ML estimates for materials that may not exist (not calculations).

| Formula | Symmetry | Case | Theory | Remark | Result |
|---|---|---|---|---|---|
| Mn₂SiB₂ | Cmmm, orthorhombic | paired Si-on-Mn and Mn-on-Si antisites, charge: 0 | ML-DFT (r2SCAN) | - | total energy change on exchanging the positions of two nearby atoms 2.61 eV |
| Cmcm SnSe(010) on P63/mmc Na3P(0001) | - | - | ML-r2SCAN+rVV10 with HSE06 band edges | - | barrier height for holes going from SnSe to Na₃P 0.27 eV |
| MgHfB₄ | P6/mmm, hexagonal | - | ML-DFT (r2SCAN) | - | electrical resistivity at 300 K 10.0 μΩ-cm |
| PbSnO3/LaAl0.25Lu0.75O3 on PrScO3(001) | - | - | an ML model of a dielectric-dependent hybrid with spin–orbit coupling | this method failed a lab check | barrier height for electrons going from PbSnO₃ to LaAl₀.₂₅Lu₀.₇₅O₃ 3.30 eV |
| interface between a-B₀.₆Sc₀.₄O₁.₅ and ML MoS₂ | - | - | ML-r2SCAN with hybrid band edges | a learned potential made the glass; this method failed a lab check | barrier height for electrons going from MoS₂ to B₀.₆Sc₀.₄O₁.₅ 2.83 eV |
| ML MoSe₂ in contact with NiTe₂ | - | - | ML-r2SCAN+rVV10 with HSE06 band edges | this method failed a lab check | n-SBH 0.80 eV |
| non-crystalline WTaOx (W:Ta = 60:40) | - | - | ML-r2SCAN+rVV10 | a learned potential made the glass | mass density (ρ) 6.01 g/cm^3 |
| Sr₂₄V₁₅TaO₆₄ | R3m, rhombohedral | - | ML-DFT (r2SCAN) | - | predicted band gap 4.06 eV |